{"compound": "Sr2Pt3ZnSn4", "space_group": "#115", "system": "(112) facet", "method": "ML-DFT (r2SCAN)", "specific surface energy [J/m2]": 0.81}